Surrogate-model predictions for materials that may not exist (not calculations).

Q: What does ML-DFT-r2SCAN give for cubic Ti6Sn2C (311) (space group Fm-3m)?
A: The workfunction is 3.80 eV.

Task: estimate the ML-r2SCAN+rVV10 result for C8F12CoN6O4 (space group P-1).
Answer: conduction-band effective mass 20.8 mₑ

Q: What does ML-r2SCAN+rVV10 with HSE06 band edges give for Co(10-10)/1L antimonene (remark: this method failed a lab check)?
A: The electron Schottky barrier is 0.90 eV.

Task: estimate the ML-DFT-r2SCAN result for a neutral As vacancy defect in hexagonal Sr3BiAs (space group P6_3/mmc) (As-rich).
Answer: energy of formation 3.55 eV

Task: estimate the ML-DFT-r2SCAN result for monoclinic ZnSr(CO3)2 (space group C2/c).
Answer: G 30.4 GPa

Task: estimate the ML-r2SCAN and r2SCAN+rVV10 result for C4H17N8O4PS2 (space group P-1).
Answer: ε_s 4.61

Task: estimate the ML-HSE06, on the structure from r2SCAN+rVV10 result for rhombohedral ordered Ba0.8Sr0.2Te (space group R-3m).
Answer: electronic contribution to the relative permittivity at the HSE06 level 5.31

Task: estimate the ML-r2SCAN+rVV10 result for triclinic Ca3Ga2P4 (space group P-1) (absolute temperature 300 K).
Answer: κ_L (isotopically pure) 2.68 W/m-K

Q: What does ML-r2SCAN+rVV10 give for Li(110) on YF3(010) (β-YF3 structure) (remark: this method failed a lab check)?
A: The W_sep is 0.47 J m⁻².

Q: What does ML-HSE06+SOC give for a Ga0.6875In0.3125As/InAs heterostructure, coherently strained to (001)-oriented GaAs (remark: this method failed a lab check)?
A: The conduction band offset ΔE_c (positive if lower in the first layer) is -0.31 eV.

Task: estimate the ML-r2SCAN+rVV10 result for trigonal Cu4Ge3Sb (0001) (space group P3m1).
Answer: surface energy γ 0.61 J m⁻²

Q: What does ML-DFT-r2SCAN give for Y2Al2Ga3 (space group Cmcm)?
A: The heat of formation is -0.60 eV/atom.

Q: What does ML-DFT-r2SCAN give for Ni4B3 on 6H-SiC(000-1)?
A: The interfacial energy is 1.68 J m⁻².

Q: What does ML-r2SCAN, quasi-harmonic to first order give for monoclinic Ca3SO6 (space group P2_1/c)?
A: The direction-averaged linear expansion coefficient α_L(300 K) computed with the r2SCAN functional is 10.6 ×10⁻⁶ K⁻¹.

Task: estimate the ML-DFT-PBEsol result for rhombohedral TiMo6Pd (11-20) (space group R-3m).
Answer: surface energy γ 2.80 J m⁻²

Q: What does ML-DFT-r2SCAN give for Mo in Pd at 700 K?
A: The segregation free energy at grain boundaries (ΔF_seg) is -0.17 eV.